# Predictions of a model fitted to DFT for real and hypothetical materials (not calculations)

When Na<sub>2</sub>CaMoO<sub>4</sub> [#31] is calculated with ML-r2SCAN, quasi-harmonic to first order, the mean linear thermal expansion at 300 K by r2SCAN is 11.8 10⁻⁶/K.